- Sr2AsH in P4/nmm, at 300 K: ML-r2SCAN+rVV10 isochoric volumetric heat capacity 1.40 MJ/(m³ K)
- MgCrO4 in C2/c, at 300 K: ML-r2SCAN+rVV10 isochoric volumetric heat capacity 2.47 MJ/(m³ K)